Surrogate-model predictions for materials that may not exist (not calculations)

Crystal; Theory; Schottky barrier Φn [eV]
Fe(110)/SnO2(101) interface; ML-r²SCAN+rVV10 with HSE06 band edges; -0.20
Pd(111)/BaSO4(001) interface; ML-r²SCAN+rVV10 with HSE06 band edges; 4.71